Surrogate-model predictions for possibly hypothetical materials (not simulated directly)

Y2MnHfO6 in R3; ML-r2SCAN+U; m*_DOS (electrons): 0.6 m0
PdCu5Sb3 in Pmmn; ML-r2SCAN; hyperbolic spectral bandwidth Δ(ħω): 0.00 eV
Sr2HfSiO6 in Fm-3m; ML-r2SCAN, of the electrons alone, at long wavelengths; n: 2.0
Ho2TiO5 in Pnma; ML-r2SCAN; normal-incidence reflectance below the band gap: 0.12